formula, space group, case, functional, result
(10-10) NbZr surface, P-6m2, -, "ML-BEEF-vdW, on RPBE's structures", BEEF-vdW adsorption energy of CO -3.05 eV
Y2Ru3Si5, Ibam, (101) surface, ML-RPBE, DFT-RPBE adsorption energy E_ads of C 2.31 eV
Pt2GeAsS2, P21, (11-2) surface, ML-DFT-r2SCAN, CO adsorption energy (r2SCAN) -1.15 eV
(211) CaIr4La2 surface, P42/mnm, -, "ML-BEEF-vdW, on RPBE's structures", adsorption energy ΔE_H calculated with the BEEF-vdW functional -0.72 eV
(211) Ba3Ga4Ni4 surface, I-43m, -, ML-RPBE, energy of adsorption of CO (GGA-RPBE) -1.98 eV
(110) B2LaNb2 surface, Fddd, -, ML-DFT-r2SCAN, energy of hydrogen adsorption with the regularized-restored SCAN (r²SCAN) functional -1.17 eV
(110) Ni7Ti surface, Im-3m, -, ML-RPBE, DFT-RPBE adsorption energy E_ads of C 1.48 eV
(100) Cd2O6TaY surface, P21/c, -, ML-RPBE, DFT-RPBE adsorption energy E_ads of O 2.59 eV
(010) In3Mg2SnY surface, Immm, -, an ML model of the study of adsorption in HSE06 (starting from r2SCAN's structures), E_ads(H) from HSE06 -0.05 eV
(201) Fe6MnV surface, Pm-3, -, an ML model of the study of adsorption in HSE06+D4 (starting from r2SCAN's structures), energy of adsorption of HCOO from the D4-corrected HSE06 hybrid functional -2.81 eV
(0001) CuPd2 surface, P-3m1, -, an ML model of the study of adsorption in HSE06+D4 (starting from r2SCAN's structures), adsorption energy of carbon from HSE06 with the D4 dispersion correction 2.28 eV
TaRhAl2, P4/mmm, (111) surface, ML-DFT-r2SCAN, energy of sulfur adsorption with the regularized-restored SCAN (r²SCAN) functional -2.76 eV
(211) Al7Ba3Si16 surface, P-43n, -, an ML model of the study of adsorption in HSE06+D4 (starting from r2SCAN+rVV10's structures), adsorption energy of hydrogen from HSE06 with the D4 dispersion correction -0.83 eV
Ga7GeO12, R-3, (01-12) surface, ML-DFT-r2SCAN, HCOO adsorption energy (r2SCAN) -1.69 eV
(11-1) MoSi4Zn3 surface, Pm, -, ML-RPBE, DFT-RPBE adsorption energy E_ads of H -0.38 eV
ThNiIn, C2221, (110) surface, ML-RPBE, DFT-RPBE adsorption energy E_ads of C 2.01 eV